Learned estimates of DFT results for known or invented materials.

Compound, Space group, System, Method, Surface energy [J/m²]
AgSnO(PO4), "C2/c, monoclinic", (100) face, ML-DFT (r2SCAN), 0.7